Surrogate-model predictions for known or invented materials (not first-principles results).

| Formula | Space group | System | Theory | Remark | Result |
|---|---|---|---|---|---|
| Zn0.5625Cd0.4375Se/In0.1875Al0.125Ga0.6875As on GaAs(001) | - | - | ML-HSE06 + spin-orbit coupling | this method failed a lab check | valence-band offset (Zn0.5625Cd0.4375Se minus In0.1875Al0.125Ga0.6875As) -0.77 eV |
| Ca3La4Cu3Pt4 | P-43m | - | ML-GGA-PBEsol | - | heat of formation -0.61 eV/atom |
| ZrTa2O7 | Pnna | - | ML-r²SCAN | - | electronic part of the relative permittivity (εel) 4.87 |
| SrVO(YO4) | P21 | - | ML-r²SCAN | - | me* 6.9 m_0 |
| orthorhombic MoO3(100)/4H SiC(11-20) heterostructure | - | - | ML-r2SCAN+rVV10 with HSE06 band edges | - | valence-band offset (MoO3 minus SiC) -1.80 eV |
| SrBi2Se4 | R-3m | (0001) face | ML-RPBE | - | COOH adsorption energy (RPBE) 1.13 eV |
| YZrCu | P4122 | - | ML-r²SCAN | - | bulk elastic modulus 79 GPa |
| BeTi2S4 | Fd-3m | - | ML-HSE06 | - | predicted bandgap 0.51 eV |
| Ag2MoTe4 | I-42m | V_Ag^{0}, Ag-rich growth conditions | ML-r²SCAN | - | ΔEf 0.77 eV |
| ThPaSbTe | P4/nmm | - | ML-r²SCAN | - | heat of formation -0.96 eV/atom |
| tetragonal SrTiN2(001)/tetragonal CaO2(001) heterostructure | - | - | ML-r2SCAN+rVV10 with HSE06 band edges | - | valence-band offset (SrTiN2 minus CaO2) 2.74 eV |
| TeSeO4 | Pmc21 | (100) face | ML-r²SCAN | - | ionization energy 6.98 eV |
| ZrAg5Sn3 | P21/m | V_Sn^{0}, Sn-rich growth conditions | ML-r²SCAN | - | ΔEf 0.76 eV |
| Ca2CoSn8 | P4/mmm | - | ML-r²SCAN | - | heat of formation -0.21 eV/atom |
| a-Hf0.84Mg0.16O1.653N0.124 | - | - | ML-r2SCAN+rVV10 | a learned potential made the glass | Young's modulus 151 GPa |
| Zr73Ta18Ti9 amorphous alloy | - | - | ML-r²SCAN | a learned potential made the glass | density (d) 7.88 g/cm3 |
| LiYZr3O8 | P3m1 | - | ML-r2SCAN+U and HSE06 | - | static εr 18.5 |
| YNb3O6 | R-3c | - | ML-r²SCAN | - | bulk elastic modulus 169 GPa |
| Al0.375Ga0.625As/In0.875Al0.125P on InP(001) | - | - | ML-HSE06 + spin-orbit coupling | this method failed a lab check | valence-band offset (Al0.375Ga0.625As minus In0.875Al0.125P) 0.46 eV |
| O4TaP4 | P42/nmc | - | ML-r2SCAN+rVV10 | - | shear modulus 29.0 GPa |
| Mg6MnGa2 | Cm | (001) surface | ML-r²SCAN | - | surface energy γ 0.77 J m⁻² |
| amorphous Si77Na17Al6 oxide | - | - | ML-r2SCAN+rVV10 | a learned potential made the glass | Young's modulus 61 GPa |
| A15 wolfram | - | dilute Al impurity | ML-r²SCAN | - | dissolution energy from the elemental solute 0.01 eV |
| TaC/4H-SiC(0001) interface | - | - | ML-r2SCAN with HSE06 band edges | this method failed a lab check | ΦBn 0.28 eV |
| K2Rb5Y2Be2F17 | Pmm2 | - | ML-r2SCAN+rVV10 | without LO-TO splitting | ω_max(Γ) 849 cm^-1 |
| Re3As4 | P63/mmc | (10-11) face | ML-r²SCAN | - | work function Φ 4.84 eV |
| Hf2TiN2 | R-3m | - | ML-r²SCAN | - | heat of formation -1.61 eV/atom |
| V9Se8 | P1 | Sb_Se | ML-DD-RSH-CAM | further charges may be stable | (0/+) level relative to the valence band maximum 0.15 eV |
| stack with a mixed oxide of terbium (50%) and tungsten (50%) between amorphous SiO2 and amorphous HfO2 | - | - | ML-r²SCAN | a learned potential made the glass; this method failed a lab check; the HfO2 is largely crystalline | change in threshold voltage -0.229 V |
| Nb3InBi | Pmma | - | ML-HSE06 | - | predicted bandgap 0.00 eV |
| DyOBr | P4/nmm | (001) face | ML-r2SCAN+D4 | 4f levels left out | ionization energy 7.59 eV |
| MgZnOS | R3m | V_Zn | ML-HSE06 | further charges may be stable | (-/0) level relative to the valence band maximum 1.14 eV |